Machine-learning estimates, not calculations

When Li on Al's site next to Li on Al's site in alpha-Al2O3 in R-3c is calculated with ML-HSE (remark: shallow levels aren't counted), the E(2-/-) - E_VBM is 1.78 eV.
We ran estimated r²SCAN on C-vacancy-assisted migration of C-site Ca in C1 Si1 in #216 (3C, doubly positive) and found that its migration barrier is 5.54 eV.
When a pair made of a substitutional Lu impurity at the Si site and a substitutional Mg impurity at the Si site (Lu_Si–Mg_Si) in beta-Si3N4 is calculated with surrogate HSE, the binding energy E_b (neutral pair from neutral constituents, isolated defects minus complex) is 1.17 eV.
When a pair made of a substitutional Y impurity at the Hf site and an interstitial Co atom (Y_Hf–Co_i) in m-HfO2 is calculated with surrogate HSE (remark: shallow levels aren't counted), the E(-/0) - E_VBM is 4.3 eV.
When a pair made of a substitutional Hf impurity at the Zr site and a substitutional W impurity at the Zr site (Hf_Zr–W_Zr) in m-ZrO2 is calculated with ML-predicted HSE (remark: shallow levels aren't counted), the E(-/0) - E_VBM is 4.83 eV.
When Ga-vacancy-assisted migration of Ga-site Ta in Ga1 N1 in #186 (wurtzite, singly negative) is calculated with ML-r²SCAN, the migration barrier is 2.64 eV.
When a pair made of an interstitial C atom and interstitial O (C_i–O_i) in alpha-quartz SiO2 in #154 is calculated with surrogate HSE (remark: shallow levels aren't counted), the E_CBM - E(0/+) is 5.06 eV.
We ran estimated HSE on a pair made of a substitutional Cu impurity at the Ga site and a substitutional Fe impurity at the Ga site (Cu_Ga–Fe_Ga) in ZB GaAs and found that its binding energy E_b ((Cu_Ga-Fe_Ga)^2- from Cu_Ga^2- + Fe_Ga^0, isolated defects minus complex) is 0 eV.